| formula | space group | case | method | remark | result |
|---|---|---|---|---|---|
| orthorhombic SrCrB3O7 | Cmme | - | ML-r2SCAN+U | - | energy separation to the next valence band of the same spin 0.045 eV |
| orthorhombic CSe | Pnma | carbon-on-selenium antisite defect, in the growth regime where the defect forms most readily | ML-r2SCAN+rVV10 with HSE06 band edges | further charges may be stable | energy of formation for net charge +2 with the electron chemical potential at the VBM 3.00 eV |